Predictions of a model fitted to DFT (not simulated directly):

Within ML-r²SCAN, tetragonal Pb2CaZr2O7 (lead calcium zirconium oxide) (space group I4/mmm) is found to have a C13 of 77 GPa.